# Surrogate-model predictions

ML HfSe2 on an Os(10-10) electrode by ML-r2SCAN+rVV10 → unrelaxed work of separation W_sep 1.4 J m⁻²
ML HfSe2 on a NbS2 electrode by ML-r2SCAN+rVV10 → unrelaxed work of separation W_sep 0.3 J m⁻²
ML h-BN on a Mg(10-10) electrode by ML-r2SCAN+rVV10 → unrelaxed work of separation W_sep 0.2 J m⁻²
monolayer BiOI on Pd(111) by ML-r2SCAN+rVV10 → unrelaxed work of separation W_sep 0.9 J m⁻²
ML PbI2 on a NiSi2(111) electrode by ML-r2SCAN+rVV10 → unrelaxed work of separation W_sep 0.2 J m⁻²
ML BiOI on a graphite electrode by ML-r2SCAN+rVV10 → unrelaxed work of separation W_sep 0.3 J m⁻²
ML TiS3 on a RuAl(110) electrode by ML-r2SCAN+rVV10 → unrelaxed work of separation W_sep 3.2 J m⁻²
ML MoS2 on a W(100) electrode by ML-r2SCAN+rVV10 → unrelaxed work of separation W_sep 2.8 J m⁻²
ML HfSe2 on a Ti(0001) electrode by ML-r2SCAN+rVV10 → unrelaxed work of separation W_sep 2.3 J m⁻²
monolayer GaS on NiTe2 by ML-r2SCAN+rVV10 → unrelaxed work of separation W_sep 0.2 J m⁻²
ML PdSe2 on a V(110) electrode by ML-r2SCAN+rVV10 → unrelaxed work of separation W_sep 5.5 J m⁻²
ML HfSe2 on a Sn(100) electrode by ML-r2SCAN+rVV10 → unrelaxed work of separation W_sep 0.4 J m⁻²
ML PbI2 on a Nb2CS2 electrode by ML-r2SCAN+rVV10 → unrelaxed work of separation W_sep 0.2 J m⁻²
ML TiS3 on a Ca2N electrode by ML-r2SCAN+rVV10 → unrelaxed work of separation W_sep 2.9 J m⁻²
ML BiOCl on a Tl(10-10) electrode by ML-r2SCAN+rVV10 → unrelaxed work of separation W_sep 0.3 J m⁻²
monolayer BiOI on Ir(110) by ML-r2SCAN+rVV10 → unrelaxed work of separation W_sep 1.0 J m⁻²